Source of all values: a machine-learned model estimating the named method's output, not calculations or measurements. Some random noise has been added.

In ML-predicted DFT (r2SCAN), the segregation energy (minimum dopant energy over interface sites minus its energy within the semiconductor) associated with a substitutional sulfur atom at the boundary between Si(001) and a film of TaGe<sub>2</sub> (remark: an idealized interface) is -1.74 eV.
If you need the segregation energy (energy change on moving the dopant from inside the semiconductor to its most stable interface site) for an extra boron atom between lattice sites at the interface of Si(001) with an overlayer of HfIr<sub>3</sub> (remark: an idealized interface), ML-predicted DFT (r2SCAN) gives -3.1 eV.
If ML-predicted DFT (r2SCAN) is used for the amorphous Hf<sub>0.6</sub>Mg<sub>0.4</sub>O<sub>1.6</sub>/Si(001) interface with one selenium atom in place of a host Si atom (remark: an idealized interface; a learned potential made the glass), the resulting segregation energy (negative when the best interface site is more stable than a site inside the semiconductor) is -1.1 eV.
Turning to an interface between ZrGe and Ge(001) containing a single chromium interstitial (remark: an idealized interface), the ML-predicted DFT (r2SCAN) interfacial segregation energy (energy at the preferred interface site, taking the semiconductor interior as zero) amounts to -2.9 eV.
Turning to an extra iron atom between lattice sites where VGe<sub>2</sub> (CrSi2 type) meets Si(001) (remark: an idealized interface), the ML-predicted DFT (r2SCAN) segregation energy (best interface site versus semiconductor bulk, negative values favour pile-up) amounts to -2.74 eV.
Next is interstitial gold at the interface of Ge(001) with an overlayer of W (bcc) (remark: an idealized interface), where ML-predicted DFT (r2SCAN) puts the interface segregation energy (lowest-energy interface site minus semiconductor bulk site) at about -2.3 eV.
System: Os (hcp) on Ge(110) with aluminum at an interstitial site at the interface (remark: an idealized interface); functional: ML-predicted DFT (r2SCAN); interfacial segregation energy (energy at the preferred interface site, taking the semiconductor interior as zero): about -2.8 eV.
The bulk-to-interface segregation energy for interstitial sulfur located at the Si(001)/amorphous Zr<sub>0.7</sub>La<sub>0.3</sub>O<sub>1.85</sub> boundary (remark: an idealized interface; a learned potential made the glass), according to ML-predicted DFT (r2SCAN), is -2.3 eV.
We consider a substitutional nitrogen atom at the interface of Cu on Si(001) (remark: an idealized interface), for which the ML-predicted DFT (r2SCAN) interface segregation energy is about -1.4 eV.
For the Sn_Si substitutional defect in the interfacial region of amorphous CaO/Si(001) (remark: an idealized interface; a learned potential made the glass), the ML-predicted DFT (r2SCAN) segregation energy (final minus initial energy as the dopant leaves the semiconductor interior for the best interface site) is 0.05 eV.
The ML-predicted DFT (r2SCAN) data give the segregation energy for the P_Si substitutional defect at the interface of Si(111) with an overlayer of ScIr (remark: an idealized interface) as -0.9 eV.
